ML-DFT (r2SCAN) gives Y5Zn4In (space group P4/mmm, no. 123) a highest plasma frequency of 3.74 eV.

ML-r²SCAN+rVV10 gives Mn2Cu (space group I4/mmm) a cohesive energy of 3.71 eV/atom.

ML-DFT (r2SCAN) predicts that Ir2RhMn (space group Pmma, no. 51) has a sunlight absorbed by an opaque piece of 26.3 %.

ML-DFT (r2SCAN) predicts that Mg16Mn3CuRh40 (space group P6/mmm, no. 191) has an elastic constant (C44) of 61.6 GPa.

ML-r²SCAN+rVV10 predicts that BaGaSbF (space group P4/nmm, no. 129) has an elastic constant (C11) of 79 GPa.

ML-r²SCAN+rVV10 gives ZnIn2Se4 (space group P-42m, no. 111) (T = 300 K) a median free path (heat carriers) of 62 nm.

ML-r²SCAN+rVV10 gives LaGa2P3 (space group Imm2) a states at Fermi level of 0.0524 per eV per atom.

ML-DFT (r2SCAN) gives Ra2YNbO6 (space group I422, no. 97) a total infrared intensity of 13126 km/mol.

ML-DFT (r2SCAN) gives Y8Zn3Ga21Si8 (space group P4/mmm) a hydrostatic bulk modulus of 80 GPa.

ML-DFT (r2SCAN) gives BaY14Ga9Sn28Pt21Au3 (space group Cm, no. 8) a permittivity at 633 nm (ε1) of 4.6.

ML-DFT (r2SCAN) gives SrPtSn2 (space group Cmcm, no. 63) an interband ε2 (3 eV) of 12.2.

ML-DFT (r2SCAN) predicts that Pt3Ga2Si4 (space group P-3m1) has an interband ε2 (1.5 eV) of 14.8.

ML-DFT (r2SCAN) predicts that Ti4NbRh5 (space group P4/mmm, no. 123) has a permittivity at 633 nm (ε2) of 23.4.

ML-r²SCAN+U and HSE06 predicts that GeMnCr2O6 (space group R3, no. 146) has a strongest infrared line of 489 cm-1.

ML-DFT (r2SCAN) predicts that Mg3Hf2O7 (space group P21/c, no. 14) has an estimated least direct gap with spin-orbit coupling of 5.01 eV.

ML-DFT (r2SCAN) predicts that KBa3SiS3 (space group Pban) has a distance to the next conduction band of 0.04 eV.